Estimates, from a fitted model

Columns: ML-estimated average volume per atom [Å³/atom]; ML-estimated Young's modulus [gigapascals]; ML-estimated thermal conductivity [W/(cm K)]; ML-estimated bulk modulus [GPa]
Ca<sub>3</sub>NCl<sub>3</sub>: 22.6, 72, 0.0291, 45.8
Sr<sub>2</sub>GdCu<sub>3</sub>O<sub>6</sub>: 13.59, 140, 0.0370, 98
Ca3CoAlO6 (R-3c): 11.33, 200, 0.0265, 155
Hf<sub>3</sub>Zn<sub>3</sub>N: 15.43, 220, 0.060, 159
Fe<sub>2</sub>RhC<sub>4</sub>O<sub>4</sub>N<sub>7</sub>: 14.84, 49, 0.053, 34.7
Na2Cu2B12O21: 10.40, 80, 0.0451, 57
Ba11As10: 35.4, 48, 0.0127, 35.6
Ho<sub>0.92</sub>Y<sub>0.08</sub>FeO<sub>3</sub>: 11.30, 220, 0.0417, 187
AsC<sub>2</sub>O<sub>2</sub>N<sub>3</sub>: 15.26, 18, 0.0361, 11.2
Nd5Bi3H: 27.5, 90, 0.0359, 64
Ba<sub>2</sub>NbVO<sub>6</sub>: 13.27, 230, 0.0338, 154
Sr<sub>2</sub>H<sub>3</sub>ClO: 15.95, 53, 0.0205, 36.1
Sm<sub>5</sub>P<sub>3</sub>Cd: 24.8, 100, 0.0459, 72
KGaFeSe3: 26.7, 32, 0.0142, 24.2
H5ReS4NC5Br: 15.31, 17, 0.0199, 11.9
Y<sub>2</sub>Zr<sub>3</sub>Si<sub>4</sub>: 19.68, 180, 0.152, 111